* double perovskite Ca2GaNbO6, (010) surface: ML-r²SCAN ionization potential (IP) 6.64 eV
* monoclinic Ca2TiReO6 (P2_1/c, no. 14), (11-2) surface: ML-r²SCAN ionization potential (IP) 4.23 eV